Surrogate-model predictions

compound & theory & ideal work of separation (W_sep) [J/m2] \\
\hline
hexagonal TaGe2(10-11)/hexagonal NbSi2(0001) interface & ML-estimated r²SCAN+rVV10 & 2.92 \\
tetragonal Ni2B(211)/W(110) (Im-3m) interface & ML-estimated r²SCAN+rVV10 & 5.19 \\